- MoN (molybdenum mononitride) [P6_3/mmc, #194], (10-11) slab: ML-r²SCAN surface energy 2.1 J/m²
- C24H22CsHf4O10Se2 [P-1]: ML-HSE06 predicted band gap 3.0 eV
- Sr2Bi2Se6 [P2_1/c, #14], Bi_Se–Se_Bi double antisite, charge: 0: ML-r²SCAN+rVV10 energy to exchange two nearby atoms 1.8 eV
- amorphous Cu14Fe17Ta15Y54: ML-r²SCAN (remark: a learned potential made the glass; the modulus is about 15% above a fully relaxed glass's) Young's modulus 47 GPa
- tetragonal ScVO4(101) on a monoclinic MnPS3(001) substrate: ML-r²SCAN+rVV10 (remark: this method failed a lab check) work of separation 0.3 J/m²
- Sr2PtGe [Cmcm, #63]: ML-r²SCAN+rVV10 shear modulus 21 GPa
- amorphous Si0.81La0.19OxNy (N/(N+O) = 0.28): ML-r²SCAN (remark: a learned potential made the glass) formation energy -2.5 eV/atom
- amorphous Si48Lu37P15 oxide: ML-r²SCAN with HSE06's shift (remark: a learned potential made the glass; this method failed a lab check) predicted Tauc gap 6.5 eV
- YPt2/Si(001), with Au segregation: ML-r²SCAN with HSE06 band edges (remark: this method failed a lab check) electron barrier 0.5 eV
- Pr2VAsO8 [I-4m2, #119], (100) slab: ML-RPBE adsorption energy of OH by RPBE 2.1 eV
- Li2NiW2O8 [P-1, #2]: ML-r²SCAN static dielectric constant 14
- VCo3Si6 [P-4c2, #116]: ML-r²SCAN formation energy -0.3 eV per atom
- Lu2W3O12 (lutetium tungstate) [Pba2, #32], (001) slab: ML-r²SCAN ionization potential 8.6 eV
- RuGa/Si(111): ML-r²SCAN with HSE06 band edges (remark: this method failed a lab check) electron barrier 0.6 eV
- Co(0001) deposited on OsO2(110) (rutile structure): ML-r²SCAN+rVV10 (remark: this method failed a lab check) work of separation 2.6 J/m²
- CaBiNiO5 [P21/c]: ML-r²SCAN+U (remark: without LO-TO splitting) highest zone-center phonon frequency 707 cm⁻¹